glassy Ta0.59Ge0.34Al0.07Ox
functional: ML-r²SCAN with HSE06's shift
remark: a learned potential made the glass; this method failed a lab check
predicted Tauc bandgap Eg: 4.94 eV

glassy La0.82Si0.11Ga0.07Ox
functional: ML-r²SCAN+rVV10
remark: a learned potential made the glass
elastic modulus (E): 79 GPa

AcNiRhSb (#216)
functional: ML-r2SCAN
plasma energy: 3.60 eV

Pt3Zn contact to AlN(000-1)
functional: ML-r2SCAN
interfacial energy γ: 1.55 J/m^2

ZrMo2V (P4/nmm), neutral V vacancy, V-rich
functional: ML-r2SCAN
defect formation enthalpy ΔHf: 2.49 eV

Ca3NiSn3Bi2 (#123)
functional: ML-r²SCAN+rVV10
predicted band gap Eg: 0.00 eV

keutschite (AgCu2AsS4), substitutional cobalt impurity at the copper site
functional: ML-DD-RSH-CAM
remark: further charges may be stable
(0/+1) thermodynamic transition level above the valence band edge: 1.55 eV

Mg2TiTa2N6 (#12), nitrogen vacancy defect
functional: ML-DD-RSH-CAM
remark: further charges may be stable
(-1/0) thermodynamic transition level above the valence band edge: 2.10 eV

YZn2Si2 (#129)
functional: ML-r2SCAN
bulk elastic modulus: 92 GPa

AsP (#58)
functional: ML-r²SCAN+D4
bulk elastic modulus: 27.4 GPa

Rb2Am3O6 (#12), (010) facet
functional: ML-r²SCAN+rVV10
γ_surf: 0.73 J/m^2

ordered Rb1.5K0.5MgCl4 (#164)
functional: ML-r2SCAN
effective mass of holes: 6.9 mₑ

Hf2SiTe5S2 (#148), substitutional bromine impurity at the tellurium site
functional: ML-r²SCAN+rVV10 with HSE06 band edges
remark: further charges may be stable
(0/+1) thermodynamic transition level above the valence band edge: 0.79 eV

Al3V15Fe2O45 (#15), (100) facet
functional: ML-r2SCAN
ΔE_H2O* (r2SCAN): -1.10 eV

AgPdF3 (#167)
functional: ML-r2SCAN
enthalpy of formation: -1.32 eV per atom

Ra2As2O7 (#15)
functional: ML-r2SCAN
electronic dielectric permittivity εel (r2SCAN meta-GGA): 2.93

CaLa3Pt8 (#160)
functional: ML-r2SCAN
enthalpy of formation: -1.14 eV per atom

tetrasulphur dinitride (S4N2) (#102), (110) facet
functional: an ML model of the study of adsorption in HSE06+D4 (starting from r²SCAN+rVV10's structures)
energy of adsorption of CO from the D4-corrected HSE06 hybrid functional: -0.22 eV

amorphous Mo91B9 oxide
functional: ML-r2SCAN
remark: a learned potential made the glass
static relative permittivity: 12.8

ScPO4 (I41/amd), (100) surface
functional: an ML model of the study of adsorption in HSE06+D4 (starting from r²SCAN's structures)
adsorption energy of hydrogen from HSE06 with the D4 dispersion correction: 1.48 eV

CdTa2O6 (Pbcn)
functional: ML-r2SCAN
average linear thermal expansion coefficient at room temperature: 5.2 10⁻⁶/K

TlNbO2F2 (#9)
functional: ML-r²SCAN+rVV10
effective mass of holes: 2.25 mₑ

amorphous Zr48Bi31Pb13Ti8 oxide
functional: ML-r2SCAN
remark: a learned potential made the glass
static relative permittivity: 24.4

bilayer of CuSeO3
functional: ML-r²SCAN+rVV10
remark: this method failed a lab check
separation work: 0.345 J/m^2